triclinic potassium lead selenide K₂PbSe₃ in No. 2 by ML-HSE06 → predicted Eg 1.8 eV
tetragonal silver bismuth ruthenium fluoride Ag₈Bi₇RuF₃₂ in No. 139 by ML-HSE06 → predicted Eg 2.8 eV
monoclinic Bi4 Cr1 In6 S18 Tl1 in No. 6 by ML-HSE06+D3 → predicted Eg 1.6 eV
BaSi2S5 in Fd-3m by ML-HSE06 → predicted Eg 3.8 eV